Machine-learning estimates, not calculations

ML-HSE06 predicts that Ga replacing an Al atom next to In substituting for Al in alpha-Al2O3 [R-3c] has a binding energy (positive if they attract) (Ga_Al(-2) + In_Al(0) → Ga_Al–In_Al(-2)) of 0.28 eV.

ML-estimated HSE06 predicts that the first-neighbour pair formed by a single K interstitial and the O interstitial in polar orthorhombic HfO2 has a reaction energy gain for K_i(+1) + O_i(+1) → K_i–O_i(+2) of 0.04 eV.

ML-predicted HSE06 predicts that the 1NN complex of S on the O sublattice with an interstitial N atom in α-quartz SiO2 has a binding energy of the 0 complex of 0.66 eV.

ML-HSE06 predicts that the F_i defect immediately neighbouring the Cl interstitial in 4H-SiC has a binding energy associated with Cl_i(-1) + F_i(-1) → Cl_i–F_i(-2) of 0.27 eV.

estimated HSE06 predicts that the first-neighbour pair formed by the Zr interstitial and a single Cu atom replacing Zr in HfZrO4 [Pc] (an ordered alloy) has a E_B (neutral) of 9.69 eV.

surrogate HSE06 gives the nearest-neighbour pair of an extra Ni atom between lattice sites and Al occupying one Ga site in beta-Ga2O3 a binding energy (positive if they attract) (Al_Ga(0) + Ni_i(+1) → Al_Ga–Ni_i(+1)) of -0.02 eV.